Estimated by a model fitted to DFT

2H-molybdenum disulfide, defect pair of arsenic replacing molybdenum and the sulfur vacancy / surrogate hybrid DFT (HSE06) / binding energy (positive if they attract) (As_Mo(-1) + v_S(0) → As_Mo–v_S(-1)) 0.81 eV